Machine-learning estimates (not first-principles results)

At the ML-DFT (r2SCAN) level, Au8Ga6Sr12K in P4_2/nmc, #137 shows an elastic shear modulus of 16.9 GPa.

According to ML-DFT (r2SCAN), GeB2O4 in R-3 has a predicted electronic band gap of 3.96 eV.

According to ML-r2SCAN+rVV10, an orthorhombic tantalum(V) nitride (001)/tin selenide (100) (Pnma) junction (remark: this method failed a lab check) has a work of separation of 0.83 J/m².

According to ML-r2SCAN, quasi-harmonic to first order, Pt3NiS2 in R3m, #160 has a direction-averaged linear expansion coefficient α_L(300 K) computed with the r2SCAN functional of 8.7 ppm/K.